Surrogate-model predictions

compound	theory	work of separation [J/m²]
ZnGa$_{2}$O$_{4}$(111)/La$_{2}$O$_{2}$S(0001) interface	surrogate r²SCAN+rVV10	1.63
TaAs$_{2}$(20-1)/ZrTe$_{2}$(0001) interface	surrogate r²SCAN+rVV10	0.42